Surrogate-model predictions

formula, functional, remark, result
MoP (10-11)/CoPt (101), estimated r²SCAN+rVV10, -, work per unit area to separate the interface into two free surfaces 3.6 J/m^2
Co2MnGa (100)/MnGa (001), estimated r²SCAN+rVV10, -, work per unit area to separate the interface into two free surfaces 5.1 J/m^2
Al (001)/rutile-type TiO2 (100) interface, estimated r²SCAN+rVV10, this method failed a lab check: a work of adhesion's change between two substrates, reversible work per unit area to separate the interface into two free surfaces 1.2 J/m^2
CuBSe2 (103)/CaPtO3 (001), estimated r²SCAN+rVV10, -, work per unit area to separate the interface into two free surfaces 1.1 J/m^2
Im-3m Na(110) on P63/mmc PdTe(10-10), estimated r²SCAN+rVV10, -, work per unit area to separate the interface into two free surfaces 1.5 J/m^2
AgMg (110)/LaGaO3 (120) interface, estimated r²SCAN+rVV10, this method failed a lab check: a work of adhesion's change between two substrates, reversible work per unit area to separate the interface into two free surfaces 1.3 J/m^2
FeNi (001)/TiN (100), estimated r²SCAN+rVV10, -, work per unit area to separate the interface into two free surfaces 3 J/m^2
NbSe3 (10-1)/cubic C (110), estimated r²SCAN+rVV10, this method failed a lab check: work of separation, work per unit area to separate the interface into two free surfaces 0.5 J/m^2
Ti3AlC2 (0001)/TaAs (103), estimated r²SCAN+rVV10, -, work per unit area to separate the interface into two free surfaces 3.7 J/m^2
Tl (0001)/Ti-terminated Ti2GaC (0001) interface, estimated r²SCAN+rVV10, "this method has passed no lab check, and failed one on pairs that react", reversible work per unit area to separate the interface into two free surfaces 2.4 J/m^2
TbZn (110)/Ti2AlC (0001), estimated r²SCAN+rVV10, -, work per unit area to separate the interface into two free surfaces 3.1 J/m^2
Ar (100)/rhombohedral Ga2O3 (0001), estimated r²SCAN+rVV10, -, work per unit area to separate the interface into two free surfaces 0.2 J/m^2
CrB (010)/ThTe (111), estimated r²SCAN+rVV10, -, work per unit area to separate the interface into two free surfaces 2.7 J/m^2
TiB2 (0001)/YNi2 (111), estimated r²SCAN+rVV10, -, work per unit area to separate the interface into two free surfaces 5.5 J/m^2
Nb5Te4 (100)/Cs2PbCl6 (110), estimated r²SCAN+rVV10, this method failed a lab check: work of separation, work per unit area to separate the interface into two free surfaces 1 J/m^2
Fm-3m PtIn2(110) on P213 FeSi(110), estimated r²SCAN+rVV10, this method failed a lab check: work of separation, work per unit area to separate the interface into two free surfaces 2.9 J/m^2
Ta2N (10-10)/DyCl3 (001), estimated r²SCAN+rVV10, this method failed a lab check: work of separation, work per unit area to separate the interface into two free surfaces 1.1 J/m^2
SrHg (110)/SrMg2As2 (0001), estimated r²SCAN+rVV10, this method failed a lab check: work of separation, work per unit area to separate the interface into two free surfaces 0.9 J/m^2
Fd-3m Fe3O4(100) on Ima2 Ba2In2O5(100), estimated r²SCAN+rVV10, this method failed a lab check: work of separation, work per unit area to separate the interface into two free surfaces 2.4 J/m^2
Pmn21 Cu2MgSiS4(010) on Cmce LaOS(110), estimated r²SCAN+rVV10, -, work per unit area to separate the interface into two free surfaces 0.8 J/m^2
Ni (001)/LaOBr (001) interface, estimated r²SCAN+rVV10, this method failed a lab check: a work of adhesion's change between two substrates, reversible work per unit area to separate the interface into two free surfaces 0.7 J/m^2
P-3m1 Ge2Sb2Te5(0001) on I41/amd GdVO4(100), estimated r²SCAN+rVV10, -, work per unit area to separate the interface into two free surfaces 0.3 J/m^2
RbLaS2 (0001)/RbN3 (100), estimated r²SCAN+rVV10, -, work per unit area to separate the interface into two free surfaces 0.2 J/m^2
Mo3Si (100)/rhombohedral Ga2O3 (10-11), estimated r²SCAN+rVV10, this method failed a lab check: work of separation, work per unit area to separate the interface into two free surfaces 2.6 J/m^2